Surrogate-model predictions

Q: What does estimated DFT-HSE06 give for a substitutional silver dopant next to a substitutional platinum dopant in diamond cubic silicon [Fd-3m]?
A: The pair binding energy (energy cost of separating the pair) for neutral pair from neutral constituents is 1.54 eV.

Q: What does ML-predicted DFT-HSE06 give for Te on As's site next to interstitial Co in zinc-blende AlAs [F-43m] (remark: shallow levels aren't counted)?
A: The (0/+) charge transition level above the VBM is 1.98 eV.